# Approximate values from a learned model (not simulated directly)

With ML-HSE06, we obtain for Cs3InCa2F9 (P-3m1) an estimated Eg of 0.79 eV.